| compound | symmetry | theory | predicted bandgap [eV] |
|---|---|---|---|
| NiYAlTiO6 | P-1 | ML-DD-RSH-CAM with spin-orbit coupling | 5.54 |
| C3 F2 O3 Os1 | P31 | ML-DFT-HSE06 | 5.02 |
| Au1 Ce1 Cl7 F2 Gd1 K1 | P2 | ML-DFT-HSE06 | 1.57 |
| NaCeMgF6 | P-31c | ML-DFT-HSE06 | 4.95 |
| Al2 V1 | P6222 | ML-DFT-HSE06 | 0.00 |
| Cs4 O5 S1 | P21/m | ML-DFT-HSE06 | 3.04 |
| Cu1 Na2 O6 Pt2 | C2/m | ML-DFT-HSE06 | 3.31 |
| FeAl(OH)2F4 | Imma | ML-GW (G0W0@r2SCAN) | 5.38 |
| Zn6Ga10Ge2S17 | Cc | ML-evGW0 | 2.80 |
| Ac1 La1 O2 Te1 | I4mm | ML-DD-RSH-CAM with spin-orbit coupling | 3.10 |
| La1 Mg1 Te4 Tl2 | P2/m | ML-DFT-HSE06 | 0.00 |
| bismuth(III) iodide | R-3 | ML-DFT-HSE06 | 3.01 |
| B2 Li2 Se6 Si1 | P21/c | ML-DFT-HSE06 | 3.04 |
| C2 Cs1 O6 Rb2 | C2/m | ML-DFT-HSE06 | 0.00 |
| Cs3 F8 Fe2 | C2/m | ML-DFT-HSE06 | 0.06 |
| Al1 Ga3 Hg2 P8 Sn2 | Pna21 | ML-HSE06+D3 | 1.69 |
| Cd7 Hg8 Mg1 S8 Te8 | P1 | ML-DFT-HSE06 | 0.81 |
| Bi4 K2 Pb1 Se10 Sr1 | R3 | ML-DFT-HSE06 | 0.78 |
| Al1 Cu1 I4 | Pna21 | ML-DFT-HSE06 | 3.80 |
| Bi3TiTaO9 | P21 | ML-DFT-HSE06 | 3.96 |
| Cu4 Hg5 Mg6 O6 S9 | Cmc21 | ML-DFT-HSE06 | 0.26 |
| Co3 Cr1 F32 V4 | P-1 | ML-DFT-HSE06 | 2.55 |
| O3 Ra1 Sn1 | P-1 | ML-HSEsol | 3.73 |
| SbSe8Cl3 | P-1 | ML-DFT-HSE06 | 2.23 |